Estimates, from a fitted model

# ML-estimated bandgap [electron volts]; ML-estimated Debye temperature [K]; ML-estimated high-frequency dielectric constant; ML-estimated formation enthalpy [eV/atom]; ML-estimated bulk modulus K [GPa]
Zr₀.₈Si₀.₂O₂, 5.62, 540, 4.45, -3.67, 220
In2HgGeS4, 1.93, 200, 8.1, -0.52, 40
Cs2VAg3S5, 1.50, 170, 5.0, -0.81, 24
Tl4Mg(SiS3)2, 2.39, 160, 6.6, -0.76, 27
indium chromium sulfide In₄Cr₃S₁₀, 1.30, 290, 8.1, -0.81, 70
Hg2.85Cd0.15AsS4Cl, 2.42, 170, 6.5, -0.34, 33
RbI₀.₂Cl₀.₈O₄, 5.31, 200, 2.24, -0.74, 17
tetragonal Gd₂SnTe₄Pb (space group P4/mmm, #123), 0.52, 180, 15.6, -1.06, 42
potassium copper zinc selenide K₁.₉₂Cu₀.₀₈Zn₃Se₄, 2.76, 220, 4.85, -1.06, 31
ZrBr₂.₉₇₆Cl₀.₁₂₄, 0.94, 150, 8.3, -1.64, 16
Cu0.9Al1.1Se1.9, 2.68, 280, 6.0, -0.80, 75
Si0.92P0.08, 1.09, 580, 12.0, -0.08, 90
Cs₂ZrIn₂S₈Ge, 2.83, 200, 4.68, -1.17, 23
gallium aluminum sulfide Ga₁.₇₅Al₀.₂₅S₃, 3.24, 320, 5.2, -1.07, 46
K₀.₅Cs₁.₅Cd₃B₁₆O₂₈, 4.67, 460, 2.54, -2.54, 64
AlSb₀.₆As₀.₄, 1.65, 330, 9.4, -0.38, 64
monoclinic thallium lithium zirconium sulfide Tl₂Li₂ZrS₄ (space group C2/m, #12), 1.88, 230, 6.8, -1.25, 36
Li0.74GaCu0.26O2, 3.15, 510, 3.44, -2.12, 120
CuInSe₀.₆₇S₁.₃₃, 1.27, 250, 7.5, -0.58, 63
RbAl₂B₃P₂Se₁₃, 2.40, 190, 5.4, -0.54, 21
scandium aluminum nitride Sc₀.₉Al₀.₁N, 1.53, 820, 8.5, -2.07, 220
cesium zinc tungsten oxide CsZn₀.₁W₁.₉O₆, 3.26, 290, 4.17, -2.27, 79
KHgPSe3 (space group P21/c), 2.13, 140, 5.9, -0.58, 19
Pt₃AsS₄Br, 1.55, 190, 9.2, -0.39, 36